# Estimates from a network trained on simulations

Task: estimate the ML-r2SCAN+rVV10 result for the interface between K(110) and matlockite-type BiOCl(001) (remark: this method failed a lab check).
Answer: work of separation 0.50 J/m²